Estimates for ideal, clean interfaces

Mo (110) deposited on WO3 (−101) was studied in ML-r²SCAN+rVV10 (remark: this method failed a lab check: a work of adhesion's change between two substrates), where its work of separation equals 1.37 J m-2.
Within ML-r²SCAN+rVV10, cubic FeNi3 (100)/orthorhombic BaPd (010) is found to have a work of separation of 1.82 J m-2.
Within ML-r²SCAN+rVV10, B2 NdHg (111)/hexagonal NbSe2 (0001) is found to have a work of separation of 1.91 J m-2.
orthorhombic Nd2S3 (101)/tetragonal SrHBr (001) was studied in ML-r²SCAN+rVV10, where its work of separation equals 0.33 J m-2.
Within ML-r²SCAN+rVV10, P213 CoSi(110) on R3m CsGeI3(11-20) (remark: this method failed a lab check: work of separation) is found to have a work of separation of 0.41 J m-2.
Within ML-r²SCAN+rVV10, hexagonal AuSn (10-10)/L12 PaIr3 (100) is found to have a work of separation of 2.9 J m-2.
Within ML-r²SCAN+rVV10, Ca(001) on Mo-ended Mo2B(001) (CuAl2 structure) (remark: this method has passed no lab check, and failed one on pairs that react) is found to have a work of separation of 2.29 J m-2.
cubic FeCo (110)/monoclinic Pt3Si (10-1) was studied in ML-r²SCAN+rVV10, where its work of separation equals 3.67 J m-2.
Within ML-r²SCAN+rVV10, cubic ZrC (100)/cubic MgTe2 (100) (remark: this method failed a lab check: work of separation) is found to have a work of separation of 0.65 J m-2.
hexagonal CaP (10-10)/orthorhombic MoO3 (100) was studied in ML-r²SCAN+rVV10, where its work of separation equals 1.58 J m-2.
β-Ta2N (0001)/rhombohedral RbPrSe2 (10-14) was studied in ML-r²SCAN+rVV10 (remark: this method failed a lab check: work of separation), where its work of separation equals 1.55 J m-2.
Within ML-r²SCAN+rVV10, orthorhombic As2O5 (100)/cubic LiI (100) is found to have a work of separation of 1.29 J m-2.
Within ML-r²SCAN+rVV10, Rh (001) deposited on LiCl (001) (remark: this method failed a lab check: a work of adhesion's change between two substrates) is found to have a work of separation of 0.64 J m-2.
rhombohedral Ag3AsSe3 (11-20)/rhombohedral RbErO2 (10-14) was studied in ML-r²SCAN+rVV10, where its work of separation equals 0.75 J m-2.
CaFe2O4-type SrY2O4 (100)/rhombohedral NaHoS2 (0001) was studied in ML-r²SCAN+rVV10, where its work of separation equals 0.92 J m-2.
Within ML-r²SCAN+rVV10, P3121 BaZnO2(10-10) on R-3m CuInO2(01-12) is found to have a work of separation of 1.6 J m-2.
cubic ScPt3 (111)/cubic ZrO2 (111) was studied in ML-r²SCAN+rVV10 (remark: this method failed a lab check: work of separation), where its work of separation equals 1.46 J m-2.
Within ML-r²SCAN+rVV10, hexagonal Cd (0001)/orthorhombic BaZnOS (010) (remark: this method failed a lab check: work of separation) is found to have a work of separation of 0.44 J m-2.
hexagonal Hf5Ge3 (10-10)/hexagonal Hf (10-11) was studied in ML-r²SCAN+rVV10, where its work of separation equals 3.7 J m-2.
Fe2P-type Pd2Si (11-21)/face-centered cubic Pt (111) was studied in ML-r²SCAN+rVV10, where its work of separation equals 3.9 J m-2.
CuAu (101) deposited on Si-terminated CoSi (111) was studied in ML-r²SCAN+rVV10 (remark: this method has passed no lab check, and failed one on pairs that react), where its work of separation equals 2.9 J m-2.
Within ML-r²SCAN+rVV10, cubic Fe (100)/tetragonal SrS2 (112) (remark: this method failed a lab check: work of separation) is found to have a work of separation of 2.22 J m-2.
Within ML-r²SCAN+rVV10, orthorhombic AlGaN2 (100) [wurtzite (11-20)]/orthorhombic BiVO4 (010) is found to have a work of separation of 2.23 J m-2.
Within ML-r²SCAN+rVV10, Pbam Ru5Si3(010) on P63/mmc Os(10-11) is found to have a work of separation of 5.18 J m-2.